Surrogate-model predictions

ML-estimated r2SCAN+rVV10 predicts that TaB (001) [Cmcm]/TiW (110) [Fd-3m] [bcc (110)] has a work of separation of 5.36 J/m². ML-estimated r2SCAN+rVV10 predicts that P63/mmc Tc(10-10) on Pbcn W2C(010) has a work of separation of 5.45 J/m².